Surrogate-model predictions

ML-predicted r2SCAN+rVV10 predicts that NiAs(10-10) on a MgPd(110) substrate has a work per unit area to separate the interface into two free surfaces of 1.99 J m-2.